# Estimates from a network trained on simulations for known or invented materials

Compound  Symmetry  Functional  Remark  Result
amorphous Pb69Si31 oxide  -  ML-r2SCAN+rVV10  a learned potential made the glass  Young's modulus 36.8 GPa
CsEuS₂O₈  P3̄, no. 147  ML-DFT-HSE06  -  estimated Eg 2.85 eV